| Crystal | Symmetry | Method | Predicted band gap [eV] |
|---|---|---|---|
| Ca3Co6Pd2Pt | R-3m | ML-DFT-r2SCAN | 0.00 |